SrBe31Ca8O40 (I4/m) was studied in ML-DFT (r2SCAN), where its bulk modulus equals 166 GPa.
Within an ML model of the study of adsorption in HSE06 (starting from r2SCAN's structures), a (001)-oriented TcHf2Bi surface (P4/mmm) is found to have an adsorption energy of CO by HSE06 of -2.09 eV.
Within ML-DFT (r2SCAN), RhCu2Au6 (C2/m) is found to have a predicted band gap of 0.00 eV.
Within ML-r2SCAN+rVV10 with HSE06 band edges, Fm-3m NdTe(100) on P63/mmc LiNbO2(0001) (remark: this method failed a lab check; 4f levels left out) is found to have an electron barrier of 2.13 eV.
Within ML-DFT (r2SCAN), YTa6Nb3Al3Zn (P21/m) is found to have a plasma frequency of 2.98 eV.
a (001)-oriented Pr5Pu3 surface (I4/mcm) was studied in ML-DFT (r2SCAN), where its work function equals 2.90 eV.
Within ML-DFT (r2SCAN), Mg6Cu16Si7 (Fm-3m) (remark: without LO-TO splitting) is found to have a top optical phonon of 389 cm-1.
Within ML-DFT (r2SCAN), Hf4TaN4 (I4/m) is found to have a plasma frequency of 3.71 eV.
Al0.71La0.29O0.846N0.436 glass was studied in an ML model of a learned potential, where its density equals 4.28 g/cm³.
VTe2 (2L) was studied in ML-r2SCAN+rVV10 (remark: this method failed a lab check), where its work of separation equals 0.361 J/m².
(Al2O3)0.681(SiO2)0.252(SrO)0.067 glass was studied in ML-hybrid DFT (HSE06) (remark: a learned potential made the glass), where its predicted gap with tail states equals 5.31 eV.
ZnIn3Ir8Pd4 (P-3m1) was studied in ML-DFT (r2SCAN), where its plasma frequency equals 4.84 eV.
ScZr11 (P6/mmm) was studied in ML-DFT (r2SCAN), where its plasma frequency equals 2.74 eV.
KBa5Ru2H13O (P1) was studied in ML-hybrid DFT (HSE06), where its predicted band gap equals 3.27 eV.
Within ML-r2SCAN with hybrid band edges, the Al0.8Ti0.2O1.37N0.15/monolayer MoSe2 interface (remark: a learned potential made the glass; this method failed a lab check) is found to have an electron barrier of 1.12 eV.
Within ML-r2SCAN+rVV10, Rb2ThBr2Cl4 (P1) is found to have a mean electron mass of 21.8 m_e.
O6H7Br2N (P21/c) was studied in ML-r2SCAN+rVV10, where its mean electron mass equals 2.06 m_e.
Co78Ge6B4P12 glass was studied in ML-DFT (r2SCAN) (remark: a learned potential made the glass), where its formation energy equals -0.03 eV/atom.
CaCoO3 (C2/m) was studied in ML-GW (G₀W₀@r2SCAN), where its predicted band gap equals 1.24 eV.
Within ML-DFT (r2SCAN), NbZn (Fd-3m) is found to have a plasma frequency of 5.42 eV.
(TeO2)0.78(B2O3)0.183(Ta2O5)0.037 glass was studied in ML-r2SCAN+rVV10 (remark: a learned potential made the glass), where its formation energy equals -1.56 eV/atom.
cubic BeSe(110) deposited on vacancy-ordered double perovskite Cs2ZrCl6(111) was studied in ML-r2SCAN+rVV10 (remark: this method failed a lab check), where its work of separation equals 0.21 J/m².
Within ML-r2SCAN+rVV10, Fm-3m TiN(100) on I-42d ZnSiAs2(101) (remark: this method failed a lab check) is found to have a work of separation of 0.74 J/m².
Within ML-DFT (r2SCAN), TcMn4Os5 (P4/mmm) is found to have an energy of formation of -0.01 eV/atom.
Within ML-r2SCAN with HSE06 band edges, H at an interstitial site in PtSi3P2 (P1) (defect formation energy minimized over growth conditions) (remark: further charges may be stable) is found to have a formation energy with Fermi level in mid gap of 1.34 eV.
Sr4CaCu3NiPt14 (R-3m) was studied in ML-DFT (r2SCAN), where its predicted band gap equals 0.00 eV.
Within ML-r2SCAN+U, Cr2Ni3SbO8 (R-3) is found to have a mean electron mass of 1.34 m_e.
Within ML-hybrid DFT (HSE06), Ca-site Li in Ca3SiP4 (Pnma) (remark: further charges may be stable) is found to have a transition level above valence band (0/-1) of 0.11 eV.
A vacant O site in Cr2O3(SeO3)2 (P21/c) (defect formation energy minimized over growth conditions) was studied in ML-r2SCAN+rVV10 with HSE06 band edges (remark: further charges may be stable), where its formation energy with Fermi level in mid gap equals 1.25 eV.
the In0.125Al0.6875Ga0.1875N–In0.0625Al0.9375N heterointerface, pseudomorphic on ZnO(0001) was studied in ML-HSE06 + SOC (remark: this method failed a lab check), where its electron barrier from the first layer into the second equals 0.57 eV.
Within ML-r2SCANh, BaNbO2P (P31) (remark: without LO-TO splitting) is found to have a top optical phonon of 735 cm-1.
HgCa4Se5 (I-4) was studied in ML-HSE06 with spin-orbit coupling where it matters, averaged at 300 K, over all directions, where its mean hole mass in HSE06 equals 2.42 mₑ.